{"formula": "P63mc GaN(11-20) on P-42m AgIn5Se8(001)", "xc": "ML-r2SCAN+rVV10 with HSE06 band edges", "Ev(GaN) - Ev(AgIn₅Se₈) [eV]": 0.0}
{"formula": "film of zinc tin arsenide (110) on CdZnTe₂(100) [zincblende (110)]", "xc": "ML-r2SCAN+rVV10 with HSE06 band edges", "Ev(ZnSnAs₂) - Ev(CdZnTe₂) [eV]": 0.3}
{"formula": "film of AlGa₃N₄(010) [wurtzite (11-20)] on tetragonal barium titanate (100)", "xc": "ML-r2SCAN+rVV10 with HSE06 band edges", "Ev(AlGa₃N₄) - Ev(BaTiO₃) [eV]": 1.0}
{"formula": "film of Ba₂PdF₆(100) on ferroelectric orthorhombic hafnium oxide (110)", "xc": "ML-r2SCAN+rVV10 with HSE06 band edges", "Ev(Ba₂PdF₆) - Ev(HfO₂) [eV]": -0.2}
{"formula": "film of tungsten diselenide (0001) on CsCl-type rubidium chloride (100)", "xc": "ML-r2SCAN+rVV10 with HSE06 band edges", "Ev(WSe₂) - Ev(RbCl) [eV]": 2.0}
{"formula": "film of rhombohedral gallium oxide (0001) on barium iodide (100)", "xc": "ML-r2SCAN+rVV10 with HSE06 band edges", "Ev(Ga₂O₃) - Ev(BaI₂) [eV]": -1.6}
{"formula": "film of barium oxide (100) on copper vanadium selenide (100)", "xc": "ML-r2SCAN+rVV10 with HSE06 band edges", "Ev(BaO) - Ev(Cu₃VSe₄) [eV]": -0.1}
{"formula": "film of GST(0001) on monoclinic bismuth phosphate (010)", "xc": "ML-r2SCAN+rVV10 with HSE06 band edges", "Ev(Ge₂Sb₂Te₅) - Ev(BiPO₄) [eV]": 3.4}
{"formula": "film of zinc selenide (111)A on cuprous oxide (111)", "xc": "ML-r2SCAN+rVV10 with HSE06 band edges", "Ev(ZnSe) - Ev(Cu₂O) [eV]": -0.3}
{"formula": "film of Cd₂GeAs₄(100) on lithium cobalt oxide (101̄4)", "xc": "ML-r2SCAN+rVV10 with HSE06 band edges", "Ev(Cd₂GeAs₄) - Ev(LiCoO₂) [eV]": 1.7}
{"formula": "film of beryllium sulfide (110) on Mg₂NF(001)", "xc": "ML-r2SCAN+rVV10 with HSE06 band edges", "Ev(BeS) - Ev(Mg₂NF) [eV]": -0.7}
{"formula": "film of strontium sulfide (100) on cubic cadmium selenide (111)A", "xc": "ML-r2SCAN+rVV10 with HSE06 band edges", "Ev(SrS) - Ev(CdSe) [eV]": -0.7}
{"formula": "I-42d CuInTe2(110) on P21/m HfSe3(001)", "xc": "ML-r2SCAN+rVV10 with HSE06 band edges", "Ev(CuInTe₂) - Ev(HfSe₃) [eV]": 0.6}
{"formula": "film of GST124(0001) on nickel oxide (100)", "xc": "ML-r2SCAN+rVV10 with HSE06 band edges", "Ev(GeSb₂Te₄) - Ev(NiO) [eV]": 1.2}
{"formula": "film of Ba₃Nb₂O₈(011̄2) on Ba₂ZrO₄(001)", "xc": "ML-r2SCAN+rVV10 with HSE06 band edges", "Ev(Ba₃Nb₂O₈) - Ev(Ba₂ZrO₄) [eV]": -1.7}
{"formula": "film of Li₂AgSb(110) on ferroelectric orthorhombic zirconia(110)", "xc": "ML-r2SCAN+rVV10 with HSE06 band edges", "Ev(Li₂AgSb) - Ev(ZrO₂) [eV]": 4.7}